Properties predicted by machine learning (not calculations):

ML-r2SCAN+rVV10 gives tetragonal HfCdN2(1 0 2) surface (I-42d) an ionization potential (IP) of 4.28 eV.

ML-DFT (r2SCAN) gives rhombohedral Pd4FeZnCa(0001) surface (R3m) a surface energy of 1.13 J/m².

ML-r2SCAN+rVV10 predicts that the (110) surface of Sb2Se2S (Pnma) (from the bulk band edges) has an ionization potential (IP) of 5.48 eV.

ML-DFT (r2SCAN) gives cubic Be2Mg(3 3 1) surface (Fd-3m) a work function Φ of 3.85 eV.

ML-HSE06 with spin–orbit coupling gives the Si/Si1−xGex (x = 0.78125) interface on Si0.5Ge0.5(001) (remark: this method failed a lab check) a conduction band offset (second layer relative to the first layer) of 0.60 eV.

ML-DFT (r2SCAN) gives tetragonal Pd2Co9Al2YSr3 (P-4m2) a formation energy from the elements of -0.11 eV/atom.

ML-DFT (r2SCAN) gives monoclinic Fe3Ga6ZnGe2N9(1 0 -2) surface (P21/m) a surface energy of 1.25 J/m².

ML-r2SCAN+rVV10 predicts that amorphous Sc36Sb6Te44Se14 (remark: a learned potential made the glass) has a dens. of 4.91 g/cm^3.